Estimates, from a fitted model

For each compound: ML-estimated refractive index n; ML-estimated Debye temperature [K]; ML-estimated band gap [eV]
(CH4)2PdBr4 = 1.8 159 2.47
Ta1.7Mn4P0.3O9 (P-3c1) = 2.1 431 3.54
Pb(CB3)2·2H2O (P21/c) = 2.1 339 2.73
NaLaAg2S3 = 2.5 234 2.28
Al2SiO4.96La0.04 (Pnma) = 1.7 838 9.13
Rb2CuC2O6 (Fdd2) = 1.6 259 2.94
CaAsH2ClO3 = 1.7 319 4.80
BaNiGe3C2O12 = 1.7 396 4.29
LiAl0.11Co0.89O2 = 2.4 625 1.93